# Machine-learning estimates for known or invented materials

We ran ML-PBEsol+U on anhydrite III (calcium sulphate) (space group #181) and found that its static k value is 6.32. We ran ML-r²SCAN+rVV10 on amorphous Al0.76Y0.24O0.093N0.938 (remark: a learned potential made the glass) and found that its energy of formation ΔE_f is -1.63 eV atom⁻¹. We ran ML-DFT-r2SCAN on a (131)-oriented surface of Ba(IO3)2 (barium iodate) (space group #9) and found that its VBM depth below vacuum is 6.64 eV. When a La2Ni3/InAlP2(001) stack is calculated with ML-DFT-r2SCAN, the interfacial energy γ is -1.98 J m-2. We ran ML-DFT-r2SCAN on the (010) surface of Nb3Te5 (space group P1) and found that its vacuum work function is 4.69 eV. We ran ML-r²SCAN+rVV10 on the CaTi2O4(021) (Cmcm)/sodium chloride (110) (Fm-3m) interface (remark: this method failed a lab check) and found that its separation work is 0.84 J m-2. We ran ML-DFT-r2SCAN on a neutral Ce monovacancy in Ce2Mg14Al7Zn4 (space group #74) (Ce-rich regime) and found that its E_f is 2.74 eV. When a (10-110)-oriented surface of BaSiF6 (barium silicofluoride) (space group #166) (from the bulk band edges) is calculated with ML-DFT-r2SCAN, the VBM depth below vacuum is 9.37 eV. We ran ML-r²SCAN with HSE06 band edges on Cl replacing O in Zn2P2O7 (zinc diphosphate) (space group #12) (at the defect's most favorable μ limit) (remark: further charges may be stable) and found that its midgap formation energy is 1.84 eV. We ran ML-r²SCAN+rVV10 on Ba2SbBr (space group #227) and found that its estimated E_gap is 1.14 eV. We ran ML-DFT-r2SCAN on Na2HgSnTe4 (space group I-42m) and found that its ε_elec from r2SCAN is 9.0. We ran ML-HSE06 + SOC on Al0.3125Ga0.6875As/In0.125Al0.875As0.625Sb0.375, strained to GaAs (001) (remark: this method failed a lab check) and found that its hole barrier from Al0.3125Ga0.6875As into In0.125Al0.875As0.625Sb0.375 is -0.41 eV. We ran ML-r²SCAN with hybrid band edges on an a-Hf0.9Si0.1O2 gate dielectric on 1L-MoTe2 (remark: a learned potential made the glass; this method failed a lab check) and found that its electron tunneling barrier is 1.76 eV. We ran ML-r²SCAN with HSE06's shift on amorphous Ge15W23S34Se28 (remark: a learned potential made the glass; this method failed a lab check) and found that its estimated Tauc-plot optical bandgap is 1.86 eV. When the La–Ti antisite pair in Ca4La2Ti2O11 (space group #5) (charge: 0) is calculated with ML-DFT-r2SCAN, the energy cost of swapping two nearby atoms is 2.47 eV. We ran ML-r²SCAN+rVV10 on amorphous Ga13Ge12S75 (remark: a learned potential made the glass) and found that its Young modulus is 17.2 GPa. We ran an ML model of a learned potential on amorphous Mg13Ge19Te23S45 and found that its mass density ρ_m is 3.54 g/cm³. When N replacing O in RbH2PO3 (rubidium dihydrogen phosphite) (space group #14) is calculated with ML-r²SCAN with HSE06 band edges (remark: further charges may be stable), the (+1/0) CTL above the VBM is 1.94 eV. When BaV(PO4)2 (space group #147) is calculated with ML-r²SCAN+U (remark: without LO-TO splitting), the highest Γ-point phonon frequency is 1165 cm^-1. We ran ML-r²SCAN+rVV10 on the antimony(0001)/1L-GeSe junction and found that its work of separation without relaxation is 0.36 J m-2. When amorphous Sn54Ti28Ni12Sr6 oxide is calculated with ML-DFT-r2SCAN (remark: a learned potential made the glass), the dielectric constant κ (static) is 16.7. When Pnma Ir2Si(001) on Fm-3m NaH(100) is calculated with ML-r²SCAN+rVV10 with HSE06 band edges (remark: this method failed a lab check), the barrier height Φ_Bn is 1.70 eV. We ran ML-DFT-r2SCAN on Y4Ni3Zr (space group Pmm2) and found that its bulk modulus K is 72 GPa. We ran ML-DFT-r2SCAN on a (100)-oriented In3NiAs3P2 surface (space group #69) and found that its vacuum work function is 4.63 eV. We ran ML-r²SCAN+U on Cu2SiO4 (space group #148) and found that its enthalpy of formation is -1.73 eV atom⁻¹. We ran ML-DFT-r2SCAN on a neutral O vacancy in Mg2PtIrO8 (space group Cmmm) (O-rich) and found that its E_f is 1.53 eV. We ran an ML model of a dielectric-dependent hybrid + SOC on Ba0.5Sr0.5Hf0.25Sn0.75O3/PbHf0.25Ge0.75O3, strained to KTaO3 (001) (remark: this method failed a lab check) and found that its hole barrier from Ba0.5Sr0.5Hf0.25Sn0.75O3 into PbHf0.25Ge0.75O3 is -1.40 eV. We ran ML-DFT-r2SCAN on a (11-2)-oriented MgZn3NiRh3 surface (space group #11) and found that its surface energy γ is 1.70 J m-2. We ran ML-DD-RSH-CAM with spin-orbit coupling on Sr2Ag2SeOF2 (space group #129) and found that its estimated E_gap is 2.67 eV. When a (201)-oriented MgZn2Al surface (space group #123) is calculated with ML-DFT-r2SCAN, the energy of adsorption of H2O (r²SCAN meta-GGA) is -0.57 eV. When a (101)-oriented Mn3FeSe6 surface (space group #141) is calculated with ML-RPBE, the RPBE adsorption energy of O is 1.23 eV. When CuBe2CrO4 (space group #164) is calculated with ML-r²SCAN+U, the estimated E_gap is 2.66 eV.